Surrogate-model predictions

## Im-3m Ra(110) on Pm-3m LuMg(111)
estimated r2SCAN+rVV10 results
work of separation W_sep: 1.01 J m-2

## Fm-3m ScSe(100) on Pnnm CrB4(101)
estimated r2SCAN+rVV10 results
work of separation W_sep: 2.05 J m-2

## cubic cesium hydride (100)/trigonal tin disulfide (0001) junction
estimated r2SCAN+rVV10 results
work of separation W_sep: 0.34 J m-2

## hexagonal Pt2Si3(0001)/orthorhombic hafnium monosilicide (001) junction
estimated r2SCAN+rVV10 results
work of separation W_sep: 3.12 J m-2

## B2 PrMg(100)/tetragonal copper(I) sulfide (101) junction
estimated r2SCAN+rVV10 results
remark: this method failed a lab check: work of separation
work of separation W_sep: 2.43 J m-2

## cubic lanthanum nitride (100)/rhombohedral Sb2Te2Se(0001) junction
estimated r2SCAN+rVV10 results
work of separation W_sep: 0.59 J m-2

## Fm-3m ZrO2(110) on Fm-3m SrO(100)
estimated r2SCAN+rVV10 results
work of separation W_sep: 0.83 J m-2

## orthorhombic IrGe(001)/tetragonal tin dioxide (101) junction
estimated r2SCAN+rVV10 results
remark: this method failed a lab check: work of separation
work of separation W_sep: 1.48 J m-2